Estimates for ideal, clean interfaces

Re(0001)–Ti-terminated Ti₂SnC(0001) (211 MAX type) interface by ML-r²SCAN+rVV10 (remark: this method has passed no lab check, and failed one on pairs that react) => interfacial work of separation 5.24 J m-2
orthorhombic CaNb₂O₄(100) on cubic GaAs(110) by ML-r²SCAN+rVV10 => interfacial work of separation 0.96 J m-2